Estimates, from a fitted model

# ML-estimated band gap [eV]; ML-estimated bulk modulus [GPa]; ML-estimated Debye characteristic temperature [K]; ML-estimated volume per atom [Å³]; ML-estimated point of fusion [K]
Sn(PbSe2)2 = 0.51, 35.6, 162, 28.2, 945
TlBSe2 = 1.80, 28.6, 156, 23.1, 909
Ba4EuB3O10 = 3.30, 77, 323, 15.04, 1719
Ca6CoGe3As2O18 = 3.36, 105, 451, 12.85, 1644
Rb3PrF0.3Cl5.7 = 6.27, 17.0, 165, 34.5, 1007
AsGa0.44In0.56 = 0.73, 64, 271, 25.4, 1203
LiGa0.92Al0.08Ge2Se6 = 2.51, 31.1, 219, 25.1, 940
Ca5Ti3XeF24 = 5.01, 44.5, 341, 14.97, 959
La0.99Nd0.01Br3 = 5.39, 30.7, 181, 30.9, 1066
GdNb2NO5 = 2.55, 170, 453, 12.19, 1896
LiLaS2 = 3.08, 54, 315, 21.9, 1717
LiSnCu3Te4 = 0.76, 40.3, 204, 26.3, 929
Cu0.5Ge0.8Si0.2Pb1.75S4 = 1.64, 39.7, 204, 23.4, 1044
KNaZnS2 = 3.46, 31.9, 288, 23.1, 1173
Ag2HgGeTe4 = 0.39, 42.4, 151, 30.8, 847
Mg6SeS5 = 4.89, 72, 492, 18.16, 1905